Estimated by a model fitted to DFT

Q: What does ML-r2SCAN+rVV10 give for Ru7B3(0001)/NiTe2(0001)?
A: The ideal work of separation (W_sep) is 2.93 J/m².